Q: What does ML-DFT-r2SCAN give for Al<sub>4</sub>Mn<sub>2</sub>Zr<sub>3</sub>Si<sub>12</sub> [R3m, no. 160]?
A: The width of hyperbolic range is 0.000 eV.

Q: What does ML-DFT-r2SCAN give for Rh4IrPt7 [P-3m1]?
A: The width of hyperbolic range is 0.000 eV.

Task: estimate the ML-r2SCAN+rVV10 result for Al4Bi3As [R3m].
Answer: width of hyperbolic range 0.000 eV

Task: estimate the ML-DFT-r2SCAN result for SrPd4Ga2 [P42/mnm].
Answer: width of hyperbolic range 0.000 eV

Q: What does ML-DFT-r2SCAN give for AuBa6As [P4/mmm]?
A: The width of hyperbolic range is 0.000 eV.

Task: estimate the ML-DFT-r2SCAN result for Hf4MnBi2 [I4/mcm].
Answer: width of hyperbolic range 0.000 eV

Q: What does ML-DFT-r2SCAN give for Ga<sub>2</sub>PtZr<sub>2</sub> [P4/mbm, no. 127]?
A: The width of hyperbolic range is 0.000 eV.

Q: What does ML-DFT-r2SCAN give for Hf4SiSb7S8 [P4/mbm]?
A: The width of hyperbolic range is 0.356 eV.